# Predictions of a model fitted to DFT for known or invented materials (not calculations)

Calculations on Cu2Mn2Rh3 in #12 with ML-DFT (r2SCAN) yield a predicted band gap of 0.00 eV.

With ML-DFT (r2SCAN), we obtain for K4CaGa3 in I4/mcm a predicted band gap of 0.00 eV.